Estimated by a model fitted to DFT

We ran ML-predicted r2SCAN+rVV10 on C (111) [Fd-3m] covered by BN (111)A [F-43m] and found that its work of separation is 5.65 J/m².

When CsF (110) [Fm-3m] covered by BaNbO3 (100) [Pm-3m] is calculated with ML-predicted r2SCAN+rVV10 (remark: this method failed a lab check: work of separation), the work of separation is 1.29 J/m².

When FeP2 (101) [Pnnm] covered by CuBr (100) [F-43m] is calculated with ML-predicted r2SCAN+rVV10, the work of separation is 0.97 J/m².

We ran ML-predicted r2SCAN+rVV10 on MgH2 (110) [P42/mnm] covered by ZrSiO4 (100) [I41/amd] and found that its work of separation is 0.97 J/m².

When Cu2GeTe3 (010) [Imm2] covered by Sn (101) [I41/amd] is calculated with ML-predicted r2SCAN+rVV10, the work of separation is 0.58 J/m².

We ran ML-predicted r2SCAN+rVV10 on Pm-3m YZn(111) on Cmcm ZrSi2(021) and found that its work of separation is 2.68 J/m².

When I4/m Zr5Te4(100) on F-43m GaSb(110) is calculated with ML-predicted r2SCAN+rVV10 (remark: this method failed a lab check: work of separation), the work of separation is 0.58 J/m².

When SrCO3 (101) [Pnma] covered by FeNi (001) [P4/mmm] is calculated with ML-predicted r2SCAN+rVV10 (remark: this method failed a lab check: work of separation), the work of separation is 0.54 J/m².

We ran ML-predicted r2SCAN+rVV10 on Co2MnGe (110) [Fm-3m] covered by Zn (0001) [P63/mmc] and found that its work of separation is 2.55 J/m².

When GaAsO4 (0001) [P3121] covered by ScPd3 (111) [Pm-3m] is calculated with ML-predicted r2SCAN+rVV10 (remark: this method failed a lab check: work of separation), the work of separation is 1.98 J/m².

We ran ML-predicted r2SCAN+rVV10 on AlGaAs2 (100) [P-4m2] [zincblende (110)] covered by Pd2B (101) [Pnnm] (remark: this method failed a lab check: work of separation) and found that its work of separation is 1.6 J/m².

We ran ML-predicted r2SCAN+rVV10 on Sm2O2S (0001) [P-3m1] covered by Si (111) [Fd-3m] and found that its work of separation is 1.72 J/m².